# Predictions of a model fitted to DFT for possibly hypothetical materials

compound, symmetry, system, method, remark, result
interface between Ni3Ge and ZnO(0001), -, -, ML-r2SCAN with HSE06 band edges, this method failed a lab check, n-type Schottky barrier height 0.33 eV
Pd15Sn4Y, "P4/mmm, no. 123", (001) surface plane, ML-r2SCAN, -, surface energy per unit area 1.47 J/m2
Sc3RuC4 on Si(001), -, -, ML-r2SCAN with HSE06 band edges, this method failed a lab check, n-type Schottky barrier height 0.20 eV
GeNbPt, "Pmc2_1, no. 26", -, ML-r2SCAN, -, G 66 GPa